Read every value below as a machine-learned estimate of what the stated method would give, not as a calculation or measurement. Some random noise has been added.

Using estimated HSE06, we find that the binding energy for the nearest-neighbour pair of one vanadium atom in an interstitial position and As at a site normally held by Ga in zinc-blende GaP (remark: all defects neutral) is 1.13 eV.
Property: work of separation (relaxed, with the impurity staying on whichever surface gives the lower energy); system: Ir(111) on Ta2O5(111) (B-type pentoxide structure) with an amount of F equivalent to 1/2 ML between them (remark: not checked against measurements); estimated r2SCAN value: 1.2 J/m2.
For the interstitial detachment energy (cost of moving the added interstitial far from the cluster, all species neutral) for interstitial S added to a dopant-vacancy complex of composition B2V in silicon, the estimated HSE06 value is 5.6 eV.
Note that the estimated r2SCAN segregation energy per atom (most stable interface position minus a position inside the semiconductor) for Be occupying one Si site located at the Si(001)/amorphous ErLaO3 boundary (remark: an idealized interface; a learned potential made the glass) is -0.7 eV.
Property: binding energy; system: a single Fe interstitial and Ru at a site normally held by Si side by side in SiGe (remark: all defects neutral); estimated HSE06 value: 1.37 eV.
Checked the estimated HSE06 binding energy (neutral pair relative to its separate neutral parts, positive if bound) for Te at a site normally held by C next to substitutional Pt on the Si site in 3C-SiC and got 3.4 eV.
Here the pair binding strength (energy by which the neutral pair lies below its separate neutral constituents) for the Te-on-O substitution next to an interstitial Co atom in θ-Al2O3 is given by estimated HSE06 as 0.4 eV.
We consider N substituting for Si and In at a site normally held by Ge side by side in SiGe (F-43m) (remark: all defects neutral), for which the estimated HSE06 binding energy is 2.04 eV.
For a complex of H occupying one O site and the O monovacancy at nearest-neighbour separation in litharge-type SnO, the binding energy (energy released when two neutral defects form a neutral pair) at the estimated HSE06 level of theory is 0.4 eV.
Going by estimated r2SCAN, the minimum segregation energy (interface minus semiconductor interior, at the most favourable site) for a substitutional P atom at the interface of W on Si(110) (remark: an idealized interface) should be about -1.4 eV.
In this work, the best-site segregation energy for an extra Sc atom between lattice sites at the junction of Hf5Sn3 and Ge(001) (remark: an idealized interface) at the estimated r2SCAN level is -2.87 eV.
The short answer is that the estimated HSE06 defect binding energy (pair and separate parts all uncharged, positive means bound) for Au on the Si sublattice as a nearest neighbour of W at an interstitial site in HfSiO4 is 7.2 eV.
The estimated r2SCAN value of the segregation energy per atom (most stable interface position minus a position inside the semiconductor) for an interstitial C atom where Ag (fcc) meets Si(110) (remark: an idealized interface) is -2.2 eV.
